{"formula": "cubic NaBr (100)/rhombohedral PrAlO3 (10-14) interface", "xc": "ML-r2SCAN+rVV10 with HSE06 band edges", "remark": "4f levels left out", "valence offset (film less substrate) [eV]": 0.35}